Machine-learning estimates (not simulated directly):

| Formula | Space group | System | Method | Remark | Result |
|---|---|---|---|---|---|
| VNb3 | Immm | - | ML-PBEsol+SOC | - | ρ(300 K) 34 μΩ-cm |
| Al4CN2O | I-42m, No. 121 | native Al interstitial (Al_i) | ML-r2SCAN with HSE06 band edges | further charges may be stable | donor level (+/0) above Ev 3.1 eV |
| amorphous Si55As31Pb14 oxide | - | - | ML-r2SCAN+rVV10 | a learned potential made the glass | Young's modulus (Y) 49 GPa |
| Ag4Mg2NiRu2Tb3(10-1) surface | P1, No. 1 | - | ML-RPBE | - | H adsorption energy (RPBE) -0.6 eV |
| indium gallium oxide (InGaO2) | R32, No. 155 | - | ML-r2SCAN | - | electronic part of the relative permittivity (εel) 6.4 |
| Rb3(O2)2F | Immm | - | ML-r2SCAN | - | shear modulus of elasticity 9 GPa |
| MgZnSe2 | Pna21 | - | ML-r2SCAN+rVV10 | - | formation energy per atom -1.1 eV per atom |
| FeO11SiV3 | R-3c, No. 167 | - | ML-r2SCAN+U and HSE06 | - | total (electronic + ionic) dielectric constant 11 |
| Sc4Zn3In intermetallic | R-3m, No. 166 | vacancy-mediated Sc self-diffusion, path: the easiest | ML-r2SCAN on a learned potential's paths | - | activation barrier for hopping 1.0 eV |
| BaSr2Mg | I4/mmm | - | ML-r2SCAN | - | formation energy per atom 0.0 eV per atom |
| Nb3Ga/Si(111), with segregated Pt | - | - | ML-r2SCAN with HSE06 band edges | this method failed a lab check | barrier height ΦBn 0.5 eV |
| cubic MgAl2O4(110) deposited on cubic CaF2(111) | - | - | ML-r2SCAN+rVV10 with HSE06 band edges | - | VBO (MgAl2O4 − CaF2) 2.4 eV |